Estimated by a model fitted to DFT

| crystal | theory | remark | work of separation (WoS) [J m-2] |
|---|---|---|---|
| Mo2B(001) grown on ThO2(110) | surrogate r2SCAN+rVV10 | this method failed a lab check: work of separation | 1.22 |
| YRh2(110) grown on HfSe3(001) | surrogate r2SCAN+rVV10 | this method failed a lab check: work of separation | 2.06 |
| Li(100) grown on TiTe2(0001) | surrogate r2SCAN+rVV10 | - | 1.56 |
| Pa-3 ZnSe2(100) on Fm-3m BaS(100) | surrogate r2SCAN+rVV10 | - | 0.47 |